Surrogate-model predictions

Task: estimate the ML-estimated HSE06 result for Ga on Sb's site next to interstitial Ni in zinc-blende GaSb (space group F-43m) (remark: shallow levels aren't counted).
Answer: charge-state transition level (1-/0) under the CBM 0.59 eV

Task: estimate the estimated HSE06 result for vacancy-mediated Se diffusion on the O sublattice in tetragonal zirconium oxide (q = +2).
Answer: migration barrier 1.84 eV

Task: estimate the surrogate HSE06 result for Be(Al)-Cl(O) in alpha-aluminium oxide.
Answer: complex binding energy for n-type limit, EF = Ec (> 0 is attractive) 0.9 eV

Task: estimate the ML-predicted HSE06 result for Lu on Si's site next to W on Si's site in HfSiO4 (space group I41/amd).
Answer: complex binding energy for p-type limit, EF = Ev (> 0 is attractive) -0.57 eV

Task: estimate the estimated r2SCAN result for vacancy-mediated N diffusion on the As sublattice in zinc-blende aluminum arsenide (q = -3).
Answer: migration barrier 2.71 eV

Task: estimate the ML-predicted HSE06 result for Te(Ge)-V(Ge) in α-germanium.
Answer: complex binding energy for Te(Ge)²⁺ + V(Ge)³⁻ ⇌ (Te(Ge)-V(Ge))¹⁻ (> 0 is attractive) 2.42 eV

Q: What does surrogate HSE06 give for La(Ga)-Oᵢ in monoclinic gallia (remark: shallow levels aren't counted)?
A: The charge-state transition level (1+/2+) referenced to the VBM is 0.62 eV.

Q: What does ML-HSE06 give for P(Ga)-P(Ga) in wurtzite gallium(III) nitride (remark: shallow levels aren't counted)?
A: The charge-state transition level (0/2+) under the CBM is 0.15 eV.

Task: estimate the ML-r2SCAN result for vacancy-mediated Fe diffusion on the Sc sublattice in bixbyite scandium(III) oxide (q = -3).
Answer: migration barrier 2.28 eV

Task: estimate the ML-predicted HSE06 result for interstitial C diffusion in zinc-blende ZnSe (q = +2).
Answer: migration barrier 1.02 eV

Task: estimate the ML-HSE06 result for P(Y)-Cᵢ in cubic yttrium(III) oxide (remark: shallow levels aren't counted).
Answer: charge-state transition level (2+/4+) referenced to the VBM 2.2 eV

Task: estimate the estimated HSE06 result for Ti(Hf)-Zn(Zr) in HfZrO₄ (HZO) (space group Pc) (an ordered alloy).
Answer: complex binding energy for Ti(Hf)¹⁺ + Zn(Zr)¹⁺ ⇌ (Ti(Hf)-Zn(Zr))²⁺ (> 0 is attractive) 0.33 eV

Q: What does ML-predicted HSE06 give for B(C)-Ge(C) in 4H-silicon carbide (remark: shallow levels aren't counted)?
A: The charge-state transition level (0/1+) referenced to the VBM is 0.78 eV.

Q: What does ML-predicted HSE06 give for Ca on Hf's site next to interstitial Fe in monoclinic HfO2 (space group P21/c)?
A: The complex binding energy for Ca(Hf)⁰ + Feᵢ³⁺ ⇌ (Ca(Hf)-Feᵢ)³⁺ (> 0 is attractive) is 0.9 eV.

Q: What does surrogate HSE06 give for Re(Si)-Liᵢ in sinoite (disilicon dinitride oxide) (remark: shallow levels aren't counted)?
A: The charge-state transition level (0/1+) referenced to the VBM is 3.47 eV.

Q: What does surrogate HSE06 give for O(N)-Sr(B) in hexagonal boron nitride?
A: The complex binding energy for neutral pair from neutral constituents (> 0 is attractive) is 6.44 eV.